junction between KNbxSb1−xO3 (x = 0.5) and CaxPb1−xSnO3 (x = 0.5), pseudomorphic on BiScO3(001)
functional: an ML model of a dielectric-dependent hybrid + spin-orbit coupling
remark: this method failed a lab check
electron barrier from the first layer into the second: -0.2 eV

non-crystalline B19Fe34Si47
functional: ML-DFT (r2SCAN)
remark: a learned potential made the glass; the modulus is about 15% above a fully relaxed glass's
Young's modulus: 171 GPa

Na2SO4·8H2O (P-1), (01-1) surface
functional: ML-DFT (r2SCAN)
ionization energy: 6.5 eV

bilayer of NiBr2
functional: ML-r2SCAN+rVV10
remark: this method failed a lab check
work of separation: 0.22 J/m²

SrCaNbN3 (Cmc21), Nb vacancy
functional: ML-hybrid DFT (HSE06)
remark: further charges may be stable
transition level above valence band (0/-1): 2.2 eV

monoclinic BaHfSe3 (P2_1/c, No. 14), barium monovacancy (V(Ba)), in the growth that favours it most
functional: ML-r2SCAN with HSE06 band edges
remark: further charges may be stable
formation energy with Fermi level in mid gap: 0.8 eV

tetragonal BaCdSi (I-42m, No. 121)
functional: ML-DFT (r2SCAN)
bulk modulus: 41 GPa

hexagonal Sr9Ag2Bi5Sb (P6_3/mmc, No. 194), silver self-interstitial (Ag(i))
functional: ML-DD-RSH-CAM
remark: further charges may be stable
transition level above valence band (+1/0): 0.8 eV

BeS(110)/SrCO3(100) interface, coincidence cell 3
functional: ML-r2SCAN+rVV10 with HSE06 band edges
valence offset (film less substrate): 1.9 eV

tetragonal LiCdAl3As4 (P-42m, No. 111)
functional: ML-r2SCAN, without spin-orbit coupling, averaged at 300 K, over all directions
mean hole mass: 0.6 mₑ

a-Co66Cu15Ta19
functional: ML-DFT (r2SCAN)
remark: a learned potential made the glass
density: 11.2 g/cm³

triclinic C6H4Br2S (P-1, No. 2)
functional: ML-r2SCAN+rVV10
hole mass: 4 m_e

orthorhombic Cs14Rb2Ag8BiSb7 (Cmcm, No. 63)
functional: ML-r2SCAN+rVV10
predicted band gap: 1.2 eV

monoclinic MnMoO3F2 (C2, No. 5)
functional: ML-r2SCAN+U
hole mass: 7 m_e

a-Co0.9Nb0.1
functional: ML-DFT (r2SCAN)
remark: a learned potential made the glass; the modulus is about 15% above a fully relaxed glass's
Young's modulus: 160 GPa

non-crystalline Mg19Sb44Se37
functional: ML-r2SCAN+rVV10
remark: a learned potential made the glass
formation energy: -0.4 eV/atom